Compound; Space group; Case; Theory; Remark; Result
MgIr4Sn3; Pmmm; -; ML-r2SCAN meta-GGA; -; formation energy -0.20 eV per atom
sodium hexafluoroarsenate; R-3; -; ML-r2SCAN+rVV10; -; shear modulus 13.0 GPa
KBiCr2O8; C2; -; ML-r2SCAN meta-GGA; -; hole mass 3.9 m_e
NbFeAs; F-43m; calculated at 300 K; ML-r2SCAN meta-GGA; -; isotopically pure lattice thermal conductivity 40 W/(m K)
RhBi2; C2/m; -; ML-HSE06 hybrid DFT; -; estimated band gap 0.00 eV
LaNi3; P6_3/mmc; (10-10)-oriented surface; ML-r2SCAN meta-GGA; -; surface energy 1.35 J/m²
CdSnO3; Pnma; neutral O vacancy, O-rich; ML-r2SCAN meta-GGA; -; formation energy 4.00 eV
K9Ca3Mg2Cu2Sb4As3; R3; -; ML-r2SCAN+rVV10; -; formation energy -0.72 eV per atom
Mg4Ge7O18; Cccm; -; ML-r2SCAN meta-GGA; -; estimated band gap 3.62 eV
monolayer WSSe (Se side down) on VTe2; -; -; ML-r2SCAN+rVV10 with HSE06 band edges; this method failed a lab check; electron barrier 1.49 eV
ScN (100) grown on Ni3C (10-14); -; -; ML-r2SCAN+rVV10; this method failed a lab check; work of separation 2.69 J/m²
Cu (111)–CaMoO4 (001) interface; -; -; ML-r2SCAN+rVV10 with HSE06 band edges; -; electron barrier 0.60 eV
Zr4IrSi4; C2/m; -; ML-r2SCAN meta-GGA; -; plasma frequency 2.95 eV
Y solute in Rh at 900 K; -; -; ML-r2SCAN meta-GGA; -; free energy of segregation to grain boundaries -1.15 eV
KHf4Ta2N9; C2/m; neutral Ta vacancy defect (Vac_{Ta}), μ_Ta at the Ta-rich limit; ML-r2SCAN meta-GGA; -; formation energy 9.77 eV
Pd3Te; Cmcm; (021) surface; ML-RPBE; -; adsorption energy of H by RPBE -0.10 eV
Na5Ge2Pb3Cl15; C2; -; ML-r2SCAN+rVV10; -; shear modulus 8.7 GPa
CdSiAsP; Cc; substitutional Al impurity at the Si site (Al_{Si}); ML-HSE06 hybrid DFT; further charges may be stable; transition level above valence band (0/-1) 0.01 eV
amorphous 85Ta2O5-15Al2O3 (mol%); -; -; ML-r2SCAN+rVV10; a learned potential made the glass; Young's modulus 92 GPa
Mo(110) on LiYF4(101) (scheelite structure); -; -; ML-r2SCAN+rVV10; this method failed a lab check; work of separation 0.63 J/m²
Ni2TcSi; Fm-3m; -; ML-HSE06 hybrid DFT; -; estimated band gap 0.00 eV
SrFeSi; P4/nmm; (112)-oriented surface; ML-r2SCAN meta-GGA; -; surface energy 0.90 J/m²
BaCd; Cmcm; (010)-oriented surface; ML-r2SCAN meta-GGA; -; work function 2.17 eV
F-43m SiGe(110) on Fd-3m Ge(100); -; -; ML-r2SCAN+rVV10 with HSE06 band edges; -; valence offset (film less substrate) -0.32 eV
Fe6Al2C; Fm-3m; -; ML-r2SCAN meta-GGA; -; plasma frequency 3.11 eV
Au (111)–NbB (010) interface; -; -; ML-r2SCAN+rVV10; this method failed a lab check; work of separation 3.63 J/m²
As33Sn5Ta62 glass; -; -; ML-r2SCAN with HSE06's shift; "a learned potential made the glass; this method failed a lab check"; estimated Tauc gap 2.58 eV
junction between ZnCdTe (Zn content 6.25%) and CdS0.1875Se0.0625Te0.75, coherently strained to (001)-oriented CdS0.1875Te0.8125; -; -; ML-HSE06 + spin-orbit coupling; this method failed a lab check; electron barrier from the first layer into the second -0.29 eV
monolayer SnS on Ir(111); -; -; ML-r2SCAN+rVV10; -; unrelaxed work of separation 1.86 J/m²
Ni3Hg3Ge2F2; P4/mmm; (100) surface; ML-r2SCAN meta-GGA; -; surface energy 0.38 J/m²
Mg(HSeO3)2·4H2O; C2/c; -; ML-HSE06 hybrid DFT; -; estimated band gap 6.50 eV
Ca5LaMgSc2S9; Cc; -; ML-HSE06 hybrid DFT; -; estimated band gap 0.00 eV